Formula, Space group, Method, Shear elastic modulus [GPa]
Ca₃Eu₂MgZn₂₅ intermetallic, "P6̄m2, hexagonal", ML-r2SCAN, 35.9
nickel zinc antimonide (NiZnSb₂), "P3̄m1, trigonal", ML-r2SCAN, 34.3